Surrogate-model predictions (not simulated directly)

- 4H-SiC (000-1) covered by NbSn2: ML-r2SCAN specific interfacial energy 1.7 J/m2
- diamond (110) covered by MoRh3: ML-r2SCAN specific interfacial energy 4.2 J/m2
- 4H-SiC (000-1) covered by Pt2Si: ML-r2SCAN specific interfacial energy 1.3 J/m2
- 6H-SiC (000-1) covered by ScRh: ML-r2SCAN specific interfacial energy 1.7 J/m2
- N-terminated diamond (001) covered by PtCoO2: ML-r2SCAN specific interfacial energy 1.5 J/m2
- AlGaN2 (10-10) covered by Ti3Ga: ML-r2SCAN specific interfacial energy -0.8 J/m2
- O-terminated diamond (111) covered by HfSi2: ML-r2SCAN specific interfacial energy -5.6 J/m2
- GaAs (001) covered by ZrOs2: ML-r2SCAN specific interfacial energy 0.6 J/m2
- AlN (10-10) covered by YCu2: ML-r2SCAN specific interfacial energy 1.3 J/m2
- V3Sn on GaN(000-1): ML-r2SCAN specific interfacial energy 0.6 J/m2
- β-Ga2O3 (-201) covered by Cr: ML-r2SCAN specific interfacial energy 0.8 J/m2
- TiAl on SiGe(001): ML-r2SCAN specific interfacial energy 0.4 J/m2
- Ga2AsP (001) covered by Hf3Si2: ML-r2SCAN specific interfacial energy 0.5 J/m2
- CdSe (10-10) covered by Mo2N: ML-r2SCAN specific interfacial energy 1.1 J/m2
- BAs (001) covered by PtSn: ML-r2SCAN specific interfacial energy 0.8 J/m2
- diamond (001) covered by TiSb2: ML-r2SCAN specific interfacial energy 3.9 J/m2
- V on O-terminated diamond(001): ML-r2SCAN specific interfacial energy -5.3 J/m2
- ZnS (001) covered by ScSn2: ML-r2SCAN specific interfacial energy -0.5 J/m2
- 6H-SiC (0001) covered by RhBi: ML-r2SCAN specific interfacial energy 0.8 J/m2
- Ni2In3 on 3C-SiC(001): ML-r2SCAN specific interfacial energy 1.8 J/m2
- Si (111) covered by VRh, with Ti segregation: ML-r2SCAN specific interfacial energy -0.8 J/m2
- InAlAs2 (110) covered by Ti3Pt5: ML-r2SCAN specific interfacial energy 0.8 J/m2
- AlGaN2 (10-10) covered by LaZn5: ML-r2SCAN specific interfacial energy 0.9 J/m2
- VP4 on 6H-SiC(0001): ML-r2SCAN specific interfacial energy 1.7 J/m2
- TiRe on Si(001), with segregated As: ML-r2SCAN specific interfacial energy 0.3 J/m2
- CaSi on O-terminated diamond(001): ML-r2SCAN specific interfacial energy -4.3 J/m2
- AlN (000-1) covered by VB2: ML-r2SCAN specific interfacial energy 2.6 J/m2
- ScB2 on CdZnTe2(110): ML-r2SCAN specific interfacial energy 1.1 J/m2
- O-terminated diamond (001) covered by TaPd3: ML-r2SCAN specific interfacial energy -1.3 J/m2
- 6H-SiC (0001) covered by RhAs: ML-r2SCAN specific interfacial energy 1.0 J/m2
- Ga2AsSb (110) covered by Ni2Si: ML-r2SCAN specific interfacial energy 1.2 J/m2
- AlN (10-10) covered by ZrRuSi: ML-r2SCAN specific interfacial energy 2.2 J/m2